A fitted model's guesses for materials that may not exist (not calculations):

[ML-r2SCAN] PtW3 (space group Fm-3m, cubic): B0 = 318 GPa
[ML-HSE06] Na2Ti4O9 (space group C2/m): static k value = 23.0
[ML-r2SCAN] K2SnO2 (space group P-1): shear modulus = 14.7 GPa
[ML-r2SCAN+rVV10 with HSE06 band edges] film of orthorhombic NiSi(001) on cubic CdS(110) (remark: this method failed a lab check): ΦBn = 0.20 eV
[ML-r2SCAN+rVV10] SeTe2Ti2 (space group P-3m1, trigonal): ΔHf = -1.00 eV atom⁻¹
[ML-r2SCAN] Fe6Ge6Nb (space group Immm, orthorhombic), (100) surface plane: workfunction = 4.66 eV
[ML-r2SCAN] Co2Ni2W (space group C2/m, monoclinic): ωp = 3.48 eV
[ML-r2SCAN with HSE06's shift] glassy (Al2O3)0.306(Ta2O5)0.187(SiO2)0.299(CaO)0.209 (remark: a learned potential made the glass; this method failed a lab check): estimated E_Tauc = 5.24 eV
[ML-HSE06 + SOC] Al0.0625Ga0.9375As0.5P0.5/AlP0.25As0.75 heterojunction, coherently strained to (001)-oriented GaAs (remark: this method failed a lab check): conduction band lineup (AlAs0.75P0.25 measured from Al0.0625Ga0.9375As0.5P0.5) = -0.28 eV
[ML-r2SCAN+rVV10] glassy Ge24As29Se47 (at.%) (remark: a learned potential made the glass): modulus of elasticity in tension = 21.1 GPa
[ML-r2SCAN] RbCuGaF6 (space group Imma): electron effective mass m* = 12.6 m_0
[ML-r2SCAN+rVV10] MnTe2Tl (space group I-4m2, tetragonal): shear modulus = 10.0 GPa
[ML-r2SCAN+rVV10 with HSE06 band edges] Pm-3m CsPbCl3(100) on Fm-3m BaO(100): valence band lineup (CsPbCl3 measured from BaO) = 1.17 eV
[ML-r2SCAN] AgBi2Cd2Mg3O (space group Immm, orthorhombic), (130) surface plane: workfunction = 3.95 eV
[ML-r2SCAN+rVV10 with HSE06 band edges] Ag2CdSe2SiTe2 (space group C2, monoclinic), lithium replacing cadmium, in the growth that favours it most (remark: further charges may be stable): defect formation energy with EF halfway between the VBM and CBM = 0.11 eV
[ML-r2SCAN] glassy Ga0.81Sr0.14Mg0.05O0.87N0.36 (remark: a learned potential made the glass): estimated gap with tail states = 2.49 eV